{"formula": "hexagonal Ba₃Be₆B₅O₁₆F", "sg": "P6₃/m, #176", "xc": "ML-r2SCAN", "electron effective mass [m_e]": 0.7}
{"formula": "rhombohedral HgBaO₂", "sg": "R3̄m, #166", "xc": "ML-r2SCAN", "electron effective mass [m_e]": 0.7}